Rough figures, taken from calculations and perturbed at random

Q: What does approximate r2SCAN give for the +2 state of Mg in interstitial configuration in LaAlO3 (rhombohedral) (remark: 2 of the search's elastic bands or relaxations gave no result, which could hide a lower path)?
A: The hopping barrier for long-range diffusion (in all three dimensions) is 0.71 eV.

Task: estimate the approximate HSE06 result for B migration by the interstitial mechanism in InP (F-43m) (zinc-blende, charge +3) (remark: The lowest form's or the saddle's largest moves, in the smaller cell and then in HSE06, add up to over 0.8 Å, so HSE06's value is less sure).
Answer: diffusion barrier (in all three dimensions) 1.5 eV

Q: What does approximate HSE06 give for interstitial Br atoms carrying total charge +1 in BN (F-43m) (zinc-blende)?
A: The migration barrier (in all three dimensions) is 5.85 eV.

Task: estimate the approximate r2SCAN result for interstitial Ca, q = +2 in Y2O3 (bixbyite).
Answer: rate-limiting migration barrier (in all three dimensions) 1.41 eV

Q: What does approximate r2SCAN give for He in interstitial configuration in fcc Ag?
A: The migration enthalpy (in all three dimensions) is 0.47 eV.

Q: What does approximate r2SCAN give for H migration by the interstitial mechanism in Al2O3 (C2/m) (θ-phase, charge -1)?
A: The migration barrier (along [0 1 0]) is 1.52 eV.

Q: What does approximate r2SCAN give for Al migration by the interstitial mechanism in HfZrO4 (Pc) (ordered ferroelectric, charge +3)?
A: The rate-limiting migration barrier (along [1 0 0]) is 2.22 eV.

Q: What does approximate r2SCAN give for Co_Au bound to a nearest-neighbour Au vacancy in fcc Au?
A: The migration barrier (in all three dimensions) is 0.79 eV.